## LiCl(100)/CaCd2Sb2(0001) interface
ML-r2SCAN+rVV10 with HSE06 band edges results
conduction offset (film less substrate): 2.98 eV

## I41/amd TiO2(112) on C2/c SnNb2O6(100)
ML-r2SCAN+rVV10 with HSE06 band edges results
conduction offset (film less substrate): -1.60 eV

## CaCO3(10-14)/AlF3(01-12) interface
ML-r2SCAN+rVV10 with HSE06 band edges results
conduction offset (film less substrate): 0.11 eV

## Sr3BiN(100)/TiO2(101) (P42/mnm) interface
ML-r2SCAN+rVV10 with HSE06 band edges results
conduction offset (film less substrate): 0.01 eV